Estimates for ideal, clean interfaces

[ML-r2SCAN+rVV10] cubic YPd3 (110)/orthorhombic CoB (110) interface: work of separation = 4.2 J/m²
[ML-r2SCAN+rVV10] C15 MgCu2 (111)/cubic Ir (100) interface: work of separation = 4.8 J/m²
[ML-r2SCAN+rVV10] hexagonal La (0001)/rhombohedral RbLaSe2 (0001) interface (remark: this method failed a lab check: work of separation): work of separation = 0.2 J/m²
[ML-r2SCAN+rVV10] hexagonal MnBi (10-10)/hexagonal MoSe2 (0001) interface (remark: this method failed a lab check: work of separation): work of separation = 0.3 J/m²
[ML-r2SCAN+rVV10] Pm-3m MgPd(111) on P63mc ZnS(0001)A [4H polytype] (remark: this method failed a lab check: work of separation): work of separation = 1.6 J/m²
[ML-r2SCAN+rVV10] trigonal Ag2F (10-10)/cubic SrTe (100) interface (remark: this method failed a lab check: work of separation): work of separation = 1.2 J/m²
[ML-r2SCAN+rVV10] rhombohedral RbSmO2 (0001)/cubic CsBr (110) interface: work of separation = 0.2 J/m²
[ML-r2SCAN+rVV10] cubic NiAl (110)/tetragonal Nb4O5 (100) interface: work of separation = 2.8 J/m²